Rough figures, taken from calculations and perturbed at random

Crystal & Space group & System & Functional & Remark & Result \\
\hline
CoSi2 & Fm-3m & Ge migration by the vacancy mechanism, fluorite-type, on Co's site, paired with a vacancy of Co & approximate r2SCAN & In r2SCAN the search met a form with two or more host atoms on other elements' sites, 1.7 eV under the path's top & migration barrier in all three dimensions 2.81 eV \\
zinc-blende ZnS & F-43m, No. 216 & migration of the Ca_Zn–V_Zn pair, -2 charge state & approximate r2SCAN & The r2SCAN search in 216 sites also met a path whose top is at only about 1.3 eV & migration barrier in all three dimensions 1.93 eV \\
hexagonal boron nitride & P6_3/mmc, No. 194 & Cl interstitial migration, -1 charge state & approximate r2SCAN & - & energy barrier for migration within the (0 0 1) plane 0.9 eV \\
Sc2O3 & Ia-3 & Mn migration by the interstitial mechanism, bixbyite, charge +3, unpaired electrons: 4 & approximate HSE06 & - & migration barrier in all three dimensions 0.72 eV \\
corundum alumina & R-3c, No. 167 & Cl interstitial migration, -1 charge state & approximate HSE06 & In r2SCAN a form with the displaced host atom further from the guest, or the host further rearranged, lies up to 0.2 eV below the lowest compact form; The r2SCAN search in 270 sites also met a path whose top is at only about 0.8 eV & migration barrier in all three dimensions 1.19 eV \\
bixbyite yttrium oxide & Ia-3, No. 206 & migration of the Fe_Y–V_Y pair, -3 charge state, unpaired electrons: 5 & approximate HSE06 & - & migration barrier in all three dimensions 2.15 eV \\
BAs & F-43m & In migration by the vacancy mechanism, zinc-blende, on B's site, paired with a vacancy of B, charge -3 & approximate r2SCAN & The r2SCAN search in 216 sites also met a path whose top is at only about 3.4 eV & migration barrier in all three dimensions 4.44 eV \\
α-quartz silica & P3_221, No. 154 & Ag interstitial migration, +1 charge state & approximate r2SCAN & - & migration energy along [0 0 1] 0.22 eV \\
bulk 2H-tungsten disulfide & P6_3/mmc, No. 194 & Br interstitial migration, -1 charge state & approximate r2SCAN & r2SCAN's barrier changed by -0.40 eV from the smaller supercell to the larger, so it may not be converged in the cell's size & energy barrier for migration within the (0 0 1) plane 1.54 eV \\
bcc tungsten & Im-3m, No. 229 & migration of the Ta_W–V_W pair & approximate r2SCAN & - & migration barrier in all three dimensions 2.18 eV \\
bcc molybdenum & Im-3m, No. 229 & migration of the Ti_Mo–V_Mo pair & approximate r2SCAN & - & migration barrier in all three dimensions 1.46 eV \\
zinc-blende gallium arsenide & F-43m, No. 216 & migration of the Y_Ga–V_Ga pair, -3 charge state & approximate r2SCAN & - & migration barrier in all three dimensions 2.6 eV \\
ordered zinc-blende In0.5Ga0.5As & P-4m2, No. 115 & Ni interstitial migration, neutral & approximate r2SCAN & - & migration barrier in all three dimensions 0.32 eV \\
ordered crystalline IGZO & P2/m, No. 10 & Co interstitial migration, +2 charge state, unpaired electrons: 3 & approximate r2SCAN & - & migration energy along [0 1 0] 0.64 eV \\
NiSi & Pnma & Mo migration by the vacancy mechanism, orthorhombic, on Ni's site, paired with a vacancy of Ni & approximate r2SCAN & - & migration energy along [0 1 0] 1.68 eV \\
hexagonal lanthanum oxide & P-3m1, No. 164 & Mo interstitial migration, +6 charge state & approximate r2SCAN & - & energy barrier for migration within the (0 0 1) plane 1.6 eV \\
ordered zinc-blende Si0.5Ge0.5 & F-43m, No. 216 & Cu interstitial migration, neutral, unpaired electrons: 1 & approximate r2SCAN & At the lowest form or the saddle a carrier is only weakly bound, and spreads over much of the supercell; The lowest form's or the saddle's largest moves, in the smaller cell and then in HSE06, add up to over 0.8 Å, so HSE06's value is less sure & migration barrier in all three dimensions 0.9 eV \\
β-gallium oxide & C2/m, No. 12 & Mg interstitial migration, +2 charge state & approximate r2SCAN & - & migration energy along [0 1 0] 0.31 eV \\
monoclinic zirconia & P2_1/c, No. 14 & Pt interstitial migration, neutral & approximate HSE06 & The lowest form's or the saddle's largest moves, in the smaller cell and then in HSE06, add up to over 0.8 Å, so HSE06's value is less sure & energy barrier for migration within the (1 0 0) plane 1.82 eV \\
orthorhombic yttrium fluoride & Pnma, No. 62 & Pd interstitial migration, +2 charge state, unpaired electrons: 2 & approximate HSE06 & If the spin changes on the way, to 0 unpaired electrons, the barrier in HSE06 could be as low as 1.63 eV & migration energy along [0 1 0] 1.7 eV \\
LaAlO3 & R-3c & Cu migration by the interstitial mechanism, rhombohedral, charge +2, unpaired electrons: 1 & approximate HSE06 & - & migration barrier in all three dimensions 2.38 eV \\
rhombohedral lithium tantalate & R3c, No. 161 & Pd interstitial migration, neutral & approximate r2SCAN & In r2SCAN a form with the displaced host atom further from the guest, or the host further rearranged, lies up to 0.4 eV below the lowest compact form & energy barrier for migration within the (0 0 1) plane 0.57 eV \\
rock-salt magnesium oxide & Fm-3m, No. 225 & Ga interstitial migration, +1 charge state & approximate HSE06 & - & migration barrier in all three dimensions 1.01 eV \\
ZrN & Fm-3m & As migration by the vacancy mechanism, rock-salt, on N's site, paired with a vacancy of N & approximate r2SCAN & - & migration barrier in all three dimensions 3.19 eV \\